Estimates, from a fitted model

Columns: ML-estimated lattice constant a [Å]; ML-estimated linear expansion coefficient [10⁻⁶/K]; ML-estimated bulk modulus B [GPa]; ML-estimated Debye temperature [kelvin]; ML-estimated volume per atom V₀ [Å³ per atom]
Cs3HSe (Pm-3m) = 5.454, 33.6, 13, 123, 39
barium silver phosphide BaAg2P2 (I4/mmm) = 4.396, 16.7, 56, 239, 22
zirconium titanium cobalt antimonide Zr0.73Ti0.27CoSb (F-43m) = 6.101, 8.6, 130, 393, 18.1
ClSeYb (P4/nmm) = 4.158, 17.1, 41, 201, 25
CaO3 (P-421m) = 5.624, 19.7, 80, 495, 11.8
Fe3.65Ni5.35S8 (Fm-3m) = 7.44, 13.5, 100, 364, 14.8
cadmium tin iodide Cd0.4Sn0.6I2 (P63mc) = 5.312, 26.2, 18, 119, 38
Co1.49Pd0.51Zn11 intermetallic (I-43m) = 10.38, 19.8, 110, 341, 14.0
Ga1.02Fe0.7506Co0.0834Ag0.146 intermetallic (Pm-3m) = 4.146, 15.4, 140, 370, 13.6
thulium bismuth cobalt oxide Tm0.03Bi0.97CoO3 (R-3c) = 5.933, 9.3, 110, 328, 12.2
ZrRh2 intermetallic (Fd-3m) = 7.20, 9.3, 200, 330, 16.0
holmium copper beryllium arsenide HoCuBeAs2 (P-3m1) = 3.946, 11.1, 80, 334, 17.5
As12CaNi4 (Im-3) = 8.68, 11.8, 100, 342, 17.7
nickel iron oxide Ni2.8Fe0.2O4 (I41/amd) = 7.16, 10.0, 180, 513, 9.6
lithium manganese ruthenium oxide LiMnRuO4 (Fd-3m) = 8.10, 11.1, 120, 443, 10.5
calcium selenide CaSe5 (P6/mmm) = 7.18, 18.9, 26, 181, 27